Predictions of a model fitted to DFT for possibly hypothetical materials

ML-r2SCAN run on amorphous Si–Ta–La–O (24.4 at.% Si, 6.5 at.% Ta, 1.6 at.% La and 67.5 at.% O) (remark: a learned potential made the glass) finished: estimated band gap including tail states = 4.1 eV
ML-r2SCAN+rVV10 with HSE06 band edges run on In7AlP8 (F-43m), vacancy on the indium sublattice, at the allowed chemical potentials that minimize its formation energy (remark: further charges may be stable) finished: energy of defect formation with the Fermi level at the gap centre = 2.8 eV
ML-r2SCAN run on amorphous La–Si–Ta–O–N (18.3 at.% La, 17.2 at.% Si, 1.9 at.% Ta, 55.2 at.% O and 7.5 at.% N) (remark: a learned potential made the glass) finished: formation energy = -3.1 eV per atom
ML-r2SCAN+rVV10 run on GaCoSe3(0001) surface (P321) finished: ionisation energy = 5.3 eV
ML-r2SCAN run on amorphous NiZrP (atomic ratio Ni:Zr:P = 89:7:4) (remark: a learned potential made the glass; the modulus is about 15% above a fully relaxed glass's) finished: Young's modulus = 125 GPa
ML-r2SCAN with HSE06's shift run on amorphous Sb48Sn9Se41Te2 (remark: a learned potential made the glass; this method failed a lab check) finished: estimated optical gap E_opt from Tauc extrapolation = 0.6 eV
ML-r2SCAN on a learned potential's paths run on β-Ti, titanium vacancy migration, path: the easiest finished: diffusion energy barrier = 0.3 eV
ML-r2SCAN, quasi-harmonic to first order run on ZrCu3 (Cmcm) finished: direction-averaged linear expansion coefficient αL(300 K) computed with the r2SCAN functional = 13 ×10⁻⁶ K⁻¹
ML-r2SCAN+rVV10 run on RhGeIn2 (Fm-3m), (211) surface finished: work function φ = 4.3 eV
ML-HSE06 run on BeSiN2 (P41212), interstitial N (remark: further charges may be stable) finished: (0/+1) donor level above the valence band = 2.0 eV
ML-r2SCAN with HSE06 band edges run on ZrSiO4 (I41/amd), Ba on Zr's site, in the growth that favours it most (remark: further charges may be stable) finished: energy of defect formation with the Fermi level at the gap centre = 3.5 eV
ML-r2SCAN run on film of largely disordered Ca3Tc on a-HfO2, with 2 interfacial O atoms per nm² (remark: a learned potential made the glass) finished: work of separation W_sep without relaxation = 3.4 J/m²
ML-r2SCAN run on CdS (0001) with a VSb2 overlayer finished: interface energy E_int = 0.5 J/m²
ML-r2SCAN run on Bi in Ni at 600 K finished: grain-boundary segregation free energy ΔG_seg = -1.2 eV
ML-r2SCAN run on Ti3SnO8(111) surface (Cmmm) finished: ionisation energy = 7.5 eV
ML-r2SCAN run on amorphous CoMoSc (atomic ratio Co:Mo:Sc = 71:15:14) (remark: a learned potential made the glass) finished: formation energy = 0.1 eV per atom